Calculated results with some random noise added

monoclinic ZrO2 in P21/c, Ti-on-Zr substitution immediately neighbouring substitutional N on the O site; approximate HSE06; -1/-2 charge-state transition energy above the VBM: 4.65 eV
alpha-quartz SiO2, N_O-Li_i pair; approximate HSE06 (remark: the host may rearrange around N_O–Li_i(-2); some electrons of N_O–Li_i(-2) may be the host's own); position of the 0/-2 level above the VBM: 7.55 eV
cubic Y2O3, Zr on Y's site next to interstitial O; approximate HSE06; thermodynamic -1/-2 level above the valence band: 5.39 eV
rhombohedral LaAlO3, Mg in place of one Al atom; approximate HSE06; thermodynamic charge transition level (0/-1) from the valence band: 0.5 eV
alpha-Al2O3, Ca on Al's site; approximate HSE06; 0/-1 ionization level above the VBM: 1.13 eV
monoclinic HfO2, one F atom in place of a host O atom in the first coordination shell of a single Ti atom replacing Hf; approximate HSE06; position of the 0/-1 level above the VBM: 4.89 eV
wurtzite AlN in P63mc, nearest-neighbor pair of a nitrogen atom at an interstitial site and gallium in place of one aluminum atom; approximate HSE06; transition level above valence band (+2/+1): 0.65 eV